Estimated by a model fitted to DFT

We ran ML-r2SCAN+rVV10 on the monoclinic niobium ditelluride (10-1)/cubic LaCd(111) interface and found that its work of separation is 1.6 J/m².

When the cubic LaPb3(100)/tetragonal pentatungsten trisilicide (100) interface is calculated with ML-r2SCAN+rVV10, the work of separation is 2.1 J/m².